Estimates for ideal, clean interfaces

| Crystal | Method | Remark | Work of interfacial separation [J m⁻²] |
|---|---|---|---|
| Rb$_{2}$O(111)/Ag$_{2}$BaSnS$_{4}$(100) | ML-predicted r²SCAN+rVV10 | - | 0.34 |
| Ni$_{2}$Si(001)/CaMgC$_{2}$O$_{6}$(21$\bar{3}$4) | ML-predicted r²SCAN+rVV10 | this method failed a lab check: work of separation | 0.73 |
| Cu(111)/KLaS$_{2}$(10$\bar{1}$1) | ML-predicted r²SCAN+rVV10 | this method failed a lab check: work of separation | 0.87 |
| P63mc CuI(11-20) on F-43m HoAuSn(110) | ML-predicted r²SCAN+rVV10 | - | 1.02 |
| Gd$_{3}$NbO$_{7}$(010)/Ba$_{3}$GeO(010) | ML-predicted r²SCAN+rVV10 | - | 1.32 |
| Ti$_{3}$O(0001)/Na(110) | ML-predicted r²SCAN+rVV10 | - | 1.36 |
| MoSe$_{2}$(0001)/NdBO$_{3}$(011) | ML-predicted r²SCAN+rVV10 | - | 0.4 |
| tetragonal HfO$_{2}$(101)/ZnO(10$\bar{1}$0) | ML-predicted r²SCAN+rVV10 | - | 1.41 |